CoLa₂Sb [Cmcm] was studied in ML-r²SCAN+rVV10, where its Im ε_inter at ħω = 1.5 eV equals 16.

Am₃As₂I₆Se₄ [Ama2] was studied in ML-r²SCAN+rVV10, where its predicted band gap with SOC equals 0.0 eV.

Within ML-r²SCAN with spin–orbit coupling, OS₂Se₃Sr₆ [C2/m] is found to have a valence-band linear Rashba/Dresselhaus spin-splitting coefficient of 0.000 eV Å.

Within ML-r2SCAN, HfRa [P4/nmm] is found to have a cohesive energy with SOC of 3.5 eV per atom.